Machine-learning estimates for known or invented materials (not calculations).

a-Al₂O₃ with a CoTa overlayer by ML-DFT (r2SCAN) (remark: a learned potential made the glass) => rigid work of separation 2.57 J/m²
a-Al₂O₃ with a Zr₃Sc overlayer by ML-DFT (r2SCAN) (remark: a learned potential made the glass) => rigid work of separation 3.93 J/m²
a-ZrO₂ with a crystalline V₃Os overlayer, with 4.5 interfacial O atoms per nm² by ML-DFT (r2SCAN) (remark: a learned potential made the glass) => rigid work of separation 3.74 J/m²
a-HfO₂ with a largely disordered CrZr overlayer, with 7 interfacial O atoms per nm² by ML-DFT (r2SCAN) (remark: a learned potential made the glass) => rigid work of separation 3.40 J/m²
a-HfO₂ with an Au₃V overlayer by ML-DFT (r2SCAN) (remark: a learned potential made the glass) => rigid work of separation 1.26 J/m²
AuRe on amorphous SiO2 by ML-DFT (r2SCAN) (remark: a learned potential made the glass) => rigid work of separation 0.08 J/m²
a-HfSiO₄ with a crystalline Hf₃Ti overlayer by ML-DFT (r2SCAN) (remark: a learned potential made the glass) => rigid work of separation 3.31 J/m²
largely disordered AgTa on amorphous ZrO2 by ML-DFT (r2SCAN) (remark: a learned potential made the glass) => rigid work of separation 2.41 J/m²
a-Al₂O₃ with a TaSi overlayer, with 2 interfacial O atoms per nm² by ML-DFT (r2SCAN) (remark: a learned potential made the glass) => rigid work of separation 2.14 J/m²
largely disordered CaOs on amorphous ZrO2 by ML-DFT (r2SCAN) (remark: a learned potential made the glass) => rigid work of separation 4.12 J/m²
crystalline Zr3TaN4 on amorphous ZrO2 with 4.5 O/nm² between them by ML-DFT (r2SCAN) (remark: a learned potential made the glass) => rigid work of separation 5.40 J/m²
crystalline Cr3Hf on amorphous HfO2 by ML-DFT (r2SCAN) (remark: a learned potential made the glass) => rigid work of separation 3.85 J/m²
a-ZrO₂ with a NiSi overlayer by ML-DFT (r2SCAN) (remark: a learned potential made the glass) => rigid work of separation 1.57 J/m²
a-Al₂O₃ with a Tl₃Nb overlayer by ML-DFT (r2SCAN) (remark: a learned potential made the glass) => rigid work of separation 0.35 J/m²
a-Al₂O₃ with a crystalline Tc overlayer, with 2 interfacial O atoms per nm² by ML-DFT (r2SCAN) (remark: a learned potential made the glass) => rigid work of separation 1.72 J/m²
a-HfO₂ with a V₃Zr overlayer by ML-DFT (r2SCAN) (remark: a learned potential made the glass) => rigid work of separation 3.67 J/m²
a-SiO₂ with a SrV overlayer by ML-DFT (r2SCAN) (remark: a learned potential made the glass) => rigid work of separation 2.67 J/m²
a-Al₂O₃ with a Sb₃Cu overlayer by ML-DFT (r2SCAN) (remark: a learned potential made the glass) => rigid work of separation 0.25 J/m²
PtV on amorphous HfO2 by ML-DFT (r2SCAN) (remark: a learned potential made the glass) => rigid work of separation 2.92 J/m²
Re3Pd on amorphous ZrO2 by ML-DFT (r2SCAN) (remark: a learned potential made the glass) => rigid work of separation 1.86 J/m²
BiBe on amorphous ZrO2 by ML-DFT (r2SCAN) (remark: a learned potential made the glass) => rigid work of separation 1.65 J/m²
a-Al₂O₃ with a crystalline Hf₃Nb overlayer by ML-DFT (r2SCAN) (remark: a learned potential made the glass) => rigid work of separation 4.08 J/m²
a-Al₂O₃ with a Nb₃Zn overlayer by ML-DFT (r2SCAN) (remark: a learned potential made the glass) => rigid work of separation 1.75 J/m²
a-Al₂O₃ with a crystalline ScSbC₂ overlayer by ML-DFT (r2SCAN) (remark: a learned potential made the glass) => rigid work of separation 1.77 J/m²
a-HfO₂ with a crystalline Sc₃Hf overlayer by ML-DFT (r2SCAN) (remark: a learned potential made the glass) => rigid work of separation 4.42 J/m²
a-ZrO₂ with a largely disordered Lu overlayer, with 4.5 interfacial O atoms per nm² by ML-DFT (r2SCAN) (remark: a learned potential made the glass) => rigid work of separation 5.44 J/m²
a-SiO₂ with a W₃Lu overlayer by ML-DFT (r2SCAN) (remark: a learned potential made the glass) => rigid work of separation 2.53 J/m²
a-HfO₂ with a crystalline PbPt overlayer by ML-DFT (r2SCAN) (remark: a learned potential made the glass) => rigid work of separation 0.42 J/m²
a-Al₂O₃ with a Cd₃Fe overlayer, with 4.5 interfacial O atoms per nm² by ML-DFT (r2SCAN) (remark: a learned potential made the glass) => rigid work of separation 2.27 J/m²
a-ZrO₂ with a crystalline Ta₃AlN₄ overlayer by ML-DFT (r2SCAN) (remark: a learned potential made the glass) => rigid work of separation 2.29 J/m²
largely disordered HfRu on amorphous HfSiO4 with 2 O/nm² between them by ML-DFT (r2SCAN) (remark: a learned potential made the glass) => rigid work of separation 2.94 J/m²
a-HfSiO₄ with a crystalline Ta₃NbC₄ overlayer, with 4.5 interfacial O atoms per nm² by ML-DFT (r2SCAN) (remark: a learned potential made the glass) => rigid work of separation 1.92 J/m²